Provenance: each value below was estimated by a machine-learned model emulating the named method, and none was calculated or measured. Some random noise has been added.

In this work, the interfacial segregation energy (energy at the preferred interface site, taking the semiconductor interior as zero) for selenium on a host lattice site sitting between the Nb5Si3 (relaxed from COD 1528784) film and the SiGe(100) surface (remark: an idealized interface) at the ML-r2SCAN level is -2.40 eV.
System: the Ti(0001)/FeB-structured TiB(210) stack with a sheet density of 1.3e15 aluminum atoms per cm² between the layers (remark: this method has passed no lab check, and failed one on pairs that react); functional: ML-r²SCAN+rVV10; interfacial work of separation: 3.7 J/m^2.
Density functional theory with ML-HSE06 puts the overall cluster binding energy (all species neutral, positive when more stable than the fully separated parts) for a vacancy whose nearest neighbours include two Sn and one Bi in diamond cubic Si (Fd-3m) at 3.1 eV.
Within the ML-HSE06 approximation, the binding energy (positive if they attract) (between neutral defects) for a defect pair of chlorine on a lattice site and germanium on a lattice site in Si takes the value 0.6 eV.
Going by ML-HSE06, the incremental interstitial binding energy for the defect in diamond-cubic Ge (Fd-3m) made by adding one palladium atom in an interstitial position to a vacancy with one C on neighbouring lattice sites (remark: all defects neutral) should be 3.5 eV.
Evaluating the incremental interstitial binding energy for the manganese interstitial trapped by a vacant site bordered by four P in substitutional positions in Si (remark: all defects neutral) with ML-HSE06 gives 2.98 eV.
We report the ML-HSE06 interstitial trapping energy for the nickel interstitial held at the vacancy-dopant cluster Zn3V in α-germanium (remark: all defects neutral) as about 1.4 eV.
The relaxed interfacial work of separation that ML-r2SCAN assigns to a layer of Ag(111) on a substrate of tugarinovite-structured MoO2(010) with 1.2e15 manganese atoms per square centimetre sandwiched between them (remark: not checked against measurements) is about 2.2 J/m^2.
The ML-HSE06 binding energy of the added interstitial for molybdenum at an interstitial site held at the vacancy-centred Te4V cluster in germanium (remark: all defects neutral) is 0.85 eV.
For an extra copper atom between lattice sites at the Ge(100) face beneath a layer of Ag (remark: an idealized interface), ML-r2SCAN gives the interfacial segregation energy as -1.3 eV.
The ML-r2SCAN result for the best-site segregation energy of tellurium substituting for Si placed at the a-Hf0.5Zr0.5O1.45N0.36-on-Si(100) interface (remark: an idealized interface; a learned potential made the glass) is about -1.2 eV.
ML-r2SCAN puts the interface segregation energy (lowest-energy interface site minus semiconductor bulk site) for the a-Hf0.6Mg0.4O1.6/Si(100) heterointerface hosting substitutional selenium (remark: an idealized interface; a learned potential made the glass) at about -1.01 eV.
The ML-r2SCAN data give the best-site segregation energy for a single zinc atom replacing Si at the interface that Si(100) forms with TiN (remark: an idealized interface) as about -2.1 eV.
The ML-r2SCAN data give the relaxed work of separation (cost per unit area of detaching the film, with the impurity on the more favourable face) for the Pd(111)-on-olivine-structured BeAl2O4(100) interface carrying an amount of oxygen equivalent to 0.45 ML (remark: not checked against measurements) as 1.01 J/m^2.
